| Compound | Method | Remark | Result |
|---|---|---|---|
| Pnma Bi2S3 (100)/R-3c Al2O3 (0001) stack | ML-r2SCAN+rVV10 with HSE06 band edges | - | ΔEv (Bi2S3 relative to Al2O3) 1.14 eV |
| I-42d CuGaTe2 (110)/P63mc GaN (11-20) stack | ML-r2SCAN+rVV10 with HSE06 band edges | - | ΔEv (CuGaTe2 relative to GaN) 1.68 eV |
| R-3m SmSI (0001)/Fm-3m SrS (100) stack | ML-r2SCAN+rVV10 with HSE06 band edges | 4f levels left out | ΔEv (SmSI relative to SrS) -1.46 eV |
| P42/nmc ZrO2 (100)/P-31m CaSb2O6 (10-12) stack, coincidence cell 2 | ML-r2SCAN+rVV10 with HSE06 band edges | - | ΔEv (ZrO2 relative to CaSb2O6) 0.55 eV |
| P63mc AlN (11-20)/P-3m1 ZrS2 (0001) stack | ML-r2SCAN+rVV10 with HSE06 band edges | - | ΔEv (AlN relative to ZrS2) 0.02 eV |
| I41/amd ScVO4 (101)/P21/m HfS3 (001) stack | ML-r2SCAN+rVV10 with HSE06 band edges | - | ΔEv (ScVO4 relative to HfS3) -0.37 eV |
| I4/mmm CsAuCl3 (112)/R-3m KNdTe2 (10-14) stack | ML-r2SCAN+rVV10 with HSE06 band edges | 4f levels left out | ΔEv (CsAuCl3 relative to KNdTe2) -1.00 eV |
| Fm-3m MgO (100)/I-42d AgAlSe2 (101) stack, coincidence cell 3 | ML-r2SCAN+rVV10 with HSE06 band edges | - | ΔEv (MgO relative to AgAlSe2) -1.71 eV |
| P-6m2 GaSe (0001)/P-4m2 HgCdTe2 (001) [zincblende (100)] stack | ML-r2SCAN+rVV10 with HSE06 band edges | - | ΔEv (GaSe relative to HgCdTe2) -0.48 eV |
| Aea2 Si2CN4 (100)/Fd-3m Lu2Ti2O7 (110) stack | ML-r2SCAN+rVV10 with HSE06 band edges | - | ΔEv (Si2CN4 relative to Lu2Ti2O7) 1.04 eV |
| Pbam PbZrO3 (001)/P63mc GaN (10-10) stack | ML-r2SCAN+rVV10 with HSE06 band edges | - | ΔEv (PbZrO3 relative to GaN) -0.59 eV |
| I4/mmm Ba2PbO4(001) on Fm-3m BaF2(111) | ML-r2SCAN+rVV10 with HSE06 band edges | - | ΔEv (Ba2PbO4 relative to BaF2) 3.52 eV |